ML-r2SCAN predicts that orthorhombic Zr3Sc2Mn5Si5 in Pnma, no. 62 (remark: without LO-TO splitting) has a top optical phonon of 394 cm⁻¹.

ML-r2SCAN gives rhombohedral Ba9In2Ge2As6S20 in R3c, no. 161 (remark: without LO-TO splitting) a top optical phonon of 394 cm⁻¹.

ML-r2SCAN+rVV10 predicts that monoclinic Sc4Ti3Si4Pt6O32 in P21, no. 4 (remark: without LO-TO splitting) has a top optical phonon of 982 cm⁻¹.

ML-r2SCAN+U predicts that CaCrP2O7 in P-1 (remark: without LO-TO splitting) has a top optical phonon of 1198 cm⁻¹.

ML-r2SCAN predicts that triclinic ScAlZnCdBi2Te5 in P-1, no. 2 (remark: without LO-TO splitting) has a top optical phonon of 314 cm⁻¹.

ML-r2SCAN predicts that orthorhombic CaSbO(AsO4) in P212121, no. 19 (remark: without LO-TO splitting) has a top optical phonon of 897 cm⁻¹.

ML-r2SCAN predicts that triclinic Y8Sc7SbO24 in P-1, no. 2 (remark: without LO-TO splitting) has a top optical phonon of 660 cm⁻¹.

ML-r2SCAN predicts that CaCuAsO4 in Imma (remark: without LO-TO splitting) has a top optical phonon of 818 cm⁻¹.